Machine-learning estimates for known or invented materials (not first-principles results)

[ML-r2SCAN+rVV10] amorphous Hf60La34Ta6 oxide (remark: a learned potential made the glass): formation energy = -3.7 eV/atom
[ML-r2SCAN+rVV10] melt-quenched amorphous Y₀.₇₄Zr₀.₂₆O₀.₇₆N₀.₅₈ (remark: a learned potential made the glass): formation energy = -2.8 eV/atom
[ML-r2SCAN+rVV10] melt-quenched amorphous Al₂O₃-SiO₂-B₂O₃ (molar ratio 30:57.1:12.9) (remark: a learned potential made the glass): formation energy = -3.0 eV/atom
[ML-r2SCAN+rVV10] amorphous Zr34Mg26Te25La15 oxide (remark: a learned potential made the glass): formation energy = -2.8 eV/atom
[ML-r2SCAN+rVV10] melt-quenched amorphous Nb₀.₈₄Ba₀.₁₆O₁.₃₂N₀.₆₂ (remark: a learned potential made the glass): formation energy = -2.4 eV/atom
[ML-r2SCAN+rVV10] melt-quenched amorphous Al₂O₃-SiO₂-B₂O₃ (molar ratio 42.4:48.5:9.1) (remark: a learned potential made the glass): formation energy = -3.0 eV/atom
[ML-r²SCAN] a-Co₃₃Fe₃₃B₂₁Zr₁₃ (remark: a learned potential made the glass): formation energy = -0.1 eV/atom
[ML-r2SCAN+rVV10] melt-quenched amorphous ZrO₂-SiO₂ (45 mol% SiO₂, balance ZrO₂) (remark: a learned potential made the glass): formation energy = -3.3 eV/atom
[ML-r2SCAN+rVV10] melt-quenched amorphous Al₂O₃-Y₂O₃-Li₂O (molar ratio 83:9:8) (remark: a learned potential made the glass): formation energy = -3.2 eV/atom
[ML-r2SCAN+rVV10] amorphous Hf42Au32Al26 oxide (remark: a learned potential made the glass): formation energy = -2.9 eV/atom
[ML-r2SCAN+rVV10] melt-quenched amorphous Te₅₄Se₃₁Sb₁₅ (remark: a learned potential made the glass): formation energy = 0.0 eV/atom
[ML-r²SCAN] a-Co₇₁B₁₅Fe₁₄ (remark: a learned potential made the glass): formation energy = 0.0 eV/atom